Compound & Symmetry & Case & Functional & Remark & Result \\
\hline
boron diselenide & P2₁/c, No. 14 & B-site vacancy (V(B)) & ML-r²SCAN+rVV10 with HSE06 band edges & further charges may be stable & E(1-/0) - E_VBM 1.02 eV \\
FeCr₂Zn₄ThO₁₁ & Pmma, No. 51 & (100) face & ML-r²SCAN+U+rVV10 & - & specific surface energy 1.57 J m⁻² \\
Rh₂Ga₄O₉ & P6₃/mmc, No. 194 & - & ML-HSE & - & estimated bandgap energy 3.39 eV \\
Sc₇TbLi₈Te₁₆ & R3̄m, No. 166 & - & ML-r²SCAN+rVV10 & - & CBM effective mass 0.66 m_0 \\
Co7ZnB4 & Amm2 & - & ML-r²SCAN & - & heat of formation -0.15 eV per atom \\
junction between GaP and Al₀.₄₃₇₅Ga₀.₅₆₂₅As₀.₃₁₂₅P₀.₆₈₇₅, pseudomorphic on GaAs(001) & - & - & ML-HSE06 + spin-orbit coupling & this method failed a lab check & barrier height for holes going from GaP to Al₀.₄₃₇₅Ga₀.₅₆₂₅As₀.₃₁₂₅P₀.₆₈₇₅ 0.17 eV \\
PtCeRa₂O₆ & Fm3̄m, No. 225 & - & ML-r²SCAN & - & average lattice thermal conductivity κL at 300 K without isotope scattering (Boltzmann transport equation, r2SCAN) 6.6 W/(m K) \\
K16Zn3CdSb2As6 & P2/c & - & ML-r²SCAN+rVV10 & - & CBM effective mass 0.33 m_0 \\